ML estimates for possibly hypothetical materials (not calculations).

ML-DFT (r2SCAN) gives Hg2CoCuN (P4/mmm) a plasma frequency of 4.0 eV.